# Predictions of a model fitted to DFT for real and hypothetical materials (not first-principles results)

Be7Sn2N2 (P-4m2, No. 115), neutral N vacancy defect (VN), N-rich by ML-DFT-r2SCAN -> formation energy E_f 4.34 eV
AgPS3 (P42/mnm, No. 136), neutral Ag vacancy defect (VAg), Ag-rich by ML-DFT-r2SCAN -> formation energy E_f 1.06 eV
ZrMn4Ge2 (P42/mnm, No. 136), neutral Zr vacancy defect (VZr), Zr-rich by ML-DFT-r2SCAN -> formation energy E_f 3.24 eV
MgNiP (Pnma), neutral Mg vacancy, Mg-rich by ML-DFT-r2SCAN -> formation energy E_f 1.52 eV
Nb5AuSb2 (I4/mcm, No. 140), neutral Nb vacancy defect (VNb), Nb-rich by ML-DFT-r2SCAN -> formation energy E_f 1.18 eV
CaIn2I8 (C2/m, No. 12), neutral In vacancy defect (VIn), In-rich by ML-r2SCAN+rVV10 -> formation energy E_f 3.27 eV
Y4TiRh5 (P4/mmm), neutral Y vacancy, Y-rich by ML-DFT-r2SCAN -> formation energy E_f 2.76 eV
VSb2 (C2/m), neutral V vacancy, V-rich by ML-DFT-r2SCAN -> formation energy E_f 2.15 eV
NaLa4Pd15 (R3m, No. 160), neutral La vacancy defect (VLa), La-rich by ML-DFT-r2SCAN -> formation energy E_f 4.43 eV
MgAu2O4 (I41/a, No. 88), neutral O vacancy defect (VO), O-rich by ML-r2SCAN+U -> formation energy E_f 2.16 eV
Mg2SiO4 (Fddd, No. 70), neutral O vacancy defect (VO), O-rich by ML-r2SCAN+U -> formation energy E_f 6.24 eV
YInS3 (Cmc21), neutral S vacancy, S-rich by ML-HSE06+D3 -> formation energy E_f 2.50 eV
TiAu3 (P-31m, No. 162), neutral Au vacancy defect (VAu), Au-rich by ML-DFT-r2SCAN -> formation energy E_f 1.04 eV
K2Ni2Ge2O7 (P-31m, No. 162), neutral O vacancy defect (VO), O-rich by ML-r2SCAN+U -> formation energy E_f 4.06 eV
Sb4GeSe7 (P-3m1, No. 164), neutral Se vacancy defect (VSe), Se-rich by ML-HSE06+D3 -> formation energy E_f 1.58 eV
CaGa9ZrO15(YO3) (P63/m, No. 176), neutral Ca vacancy defect (VCa), Ca-rich by ML-DFT-r2SCAN -> formation energy E_f 10.35 eV
La9Al12In3Pb3O40 (P4/mmm, No. 123), neutral O vacancy defect (VO), O-rich by ML-DFT-r2SCAN -> formation energy E_f 2.44 eV
Y6Mn3Co3Os6W2 (P3m1, No. 156), neutral Mn vacancy defect (VMn), Mn-rich by ML-DFT-r2SCAN -> formation energy E_f 1.78 eV
BaMgVF6 (P2/m, No. 10), neutral F vacancy defect (Va_F), F-rich by ML-r2SCAN+U -> formation energy E_f 6.39 eV
YB2C2 (P4/mbm, No. 127), neutral C vacancy defect (VC), C-rich by ML-DFT-r2SCAN -> formation energy E_f 3.09 eV
Y14Al7GaPb2Se8 (Cmcm, No. 63), neutral Se vacancy defect (VSe), Se-rich by ML-DFT-r2SCAN -> formation energy E_f 4.76 eV
Bi2Re3O12 (I4/mmm, No. 139), neutral O vacancy defect (VO), O-rich by ML-DFT-r2SCAN -> formation energy E_f 3.40 eV
ZnAlAsS (Pmn21), neutral Al vacancy, Al-rich by ML-DFT-r2SCAN -> formation energy E_f 4.64 eV
NbSbO5 (P2, No. 3), neutral O vacancy defect (VO), O-rich by ML-DFT-HSE06 -> formation energy E_f 2.66 eV
Tl2MoO6 (I41/acd), neutral Tl vacancy, Tl-rich by ML-DFT-r2SCAN -> formation energy E_f 4.90 eV
ScSnHf2N2 (P-3m1, No. 164), neutral N vacancy defect (VN), N-rich by ML-DFT-r2SCAN -> formation energy E_f 3.91 eV
Th2Nb2Ga2N (C2/m, No. 12), neutral N vacancy defect (VN), N-rich by ML-DFT-r2SCAN -> formation energy E_f 4.03 eV
PaLa3 (R-3m, No. 166), neutral Pa vacancy defect (VPa), Pa-rich by ML-DFT-r2SCAN -> formation energy E_f 1.36 eV
Gd2PdP2 (P63/mmc, No. 194), neutral Pd vacancy defect (VPd), Pd-rich by ML-DFT-r2SCAN -> formation energy E_f 1.38 eV
InAl7N8 (Cm, No. 8), neutral In vacancy defect (VIn), In-rich by ML-DFT-r2SCAN -> formation energy E_f 5.84 eV
C13H15Cl4NO4 (P21, No. 4), neutral O vacancy defect (VO), O-rich by ML-DFT-r2SCAN -> formation energy E_f 2.05 eV
Ca3Ni6IrB2 (R-3m, No. 166), neutral Ni vacancy defect (VNi), Ni-rich by ML-DFT-r2SCAN -> formation energy E_f 1.59 eV